Estimates for ideal, clean interfaces

Formula & Theory & Remark & Work of separation [J/m²] \\
\hline
Pd(100) on a MnPt(001) substrate & ML-predicted r2SCAN+rVV10 & - & 5.12 \\
Ce(001) on TiO2-terminated BaTiO$_{3}$(001) (cubic perovskite type) & ML-predicted r2SCAN+rVV10 & this method failed a lab check: a work of adhesion's change between two substrates & 2.84 \\
SrMg(100) on a hexagonal MoTe$_{2}$(0001) substrate & ML-predicted r2SCAN+rVV10 & this method failed a lab check: work of separation & 0.92 \\
PtSe$_{2}$(0001) on a TaC(100) substrate & ML-predicted r2SCAN+rVV10 & - & 1.06 \\
Co(0001) on SrHfO$_{3}$(001) (orthorhombic perovskite type) & ML-predicted r2SCAN+rVV10 & this method failed a lab check: a work of adhesion's change between two substrates & 1.55 \\
CdZnTe$_{2}$(001) [zincblende (100)] on a Ba$_{2}$PdF$_{6}$(100) substrate & ML-predicted r2SCAN+rVV10 & - & 0.89 \\
MoSi$_{2}$(101) on a Rh(110) substrate & ML-predicted r2SCAN+rVV10 & - & 5.38 \\
V$_{3}$Sb(100) on a cubic ZnS(100) substrate & ML-predicted r2SCAN+rVV10 & this method failed a lab check: work of separation & 2.36 \\
Ag(100) on a Pd$_{3}$Te$_{2}$(010) substrate & ML-predicted r2SCAN+rVV10 & - & 1.8 \\
NdSe(100) on a Ca$_{4}$Sb$_{2}$O(001) substrate & ML-predicted r2SCAN+rVV10 & this method failed a lab check: work of separation & 0.59 \\
Be(0001) on KBr(001) (rock salt type) & ML-predicted r2SCAN+rVV10 & this method failed a lab check: a work of adhesion's change between two substrates & 0.33 \\
Ag$_{2}$O$_{3}$(110) on a Rh$_{2}$O$_{3}$(001) substrate & ML-predicted r2SCAN+rVV10 & - & 1.9 \\